Machine-learning estimates, not calculations

formula & theory & work of separation (WoS) [J/m^2] \\
\hline
Zr(0001)/LaSb(100) & ML-estimated r²SCAN+rVV10 & 1.97 \\